A fitted model's guesses for possibly hypothetical materials

With ML-r2SCAN and HSE06, we obtain for orthorhombic ScCu2InSr2O7 (Ima2) a peak electromechanical coupling k² of the shear thickness mode of 1.4 %.

With ML-r2SCAN meta-GGA, we obtain for orthorhombic CdLi2SiO4 (Pmn2_1) a peak electromechanical coupling k² of the shear thickness mode of 12.6 %.

Calculations on rhombohedral cesium beryllium borate fluoride (CsBe2(BO3)F2) (R32) with ML-r2SCAN meta-GGA yield a peak electromechanical coupling k² of the shear thickness mode of 0.0 %.

With ML-r2SCAN meta-GGA, we obtain for AgMgAlF6 (P321) a peak electromechanical coupling k² of the shear thickness mode of 0.2 %.